ML estimates for real and hypothetical materials (not simulated directly):

Ge2Te3 (space group P-31c), (11-22) surface by ML-r2SCAN+rVV10 => surface energy 0.31 J/m²
MgZnFeSi4P8 (space group P2221) by ML-r2SCAN+rVV10 => bulk modulus 98 GPa
SrSn3F8 (space group Pm-3m) by ML-r2SCAN+rVV10 => mean electron mass 0.71 electron masses
SnSi4 (space group R-3m), aluminum-on-silicon substitution (Al_Si) by ML-DD-RSH-CAM (remark: further charges may be stable) => transition level above valence band (0/-1) 0.01 eV
Sc12MgIn3 (space group P4/mmm) by ML-r²SCAN => energy of formation -0.24 eV per atom
non-crystalline Si–Nb–O–N (32.3 at.% Si, 7.6 at.% Nb, 13.2 at.% O and 46.9 at.% N) by ML-r²SCAN (remark: a learned potential made the glass) => static dielectric constant 10.6
Tl(10-10)/monolayer arsenene by ML-r2SCAN+rVV10 with HSE06 band edges (remark: this method failed a lab check) => electron barrier 0.52 eV
LiBa2ReN4 (space group P2_1/m), (10-2) surface, from the bulk band edges by ML-HSE => ionization potential 3.28 eV
MnCrSb2O8 (space group Cmmm) by ML-r2SCAN+U+rVV10 and HSE06 => static permittivity 11.8
AgAs3S5 (space group C2/m), (131) surface by ML-r²SCAN => ionization potential 5.17 eV
amorphous Zr95Mg5 oxide by ML-r2SCAN+rVV10 (remark: a learned potential made the glass) => density 5.45 g/cm³
V2ZrS4 (space group P-1) by ML-HSE => predicted band gap 0.97 eV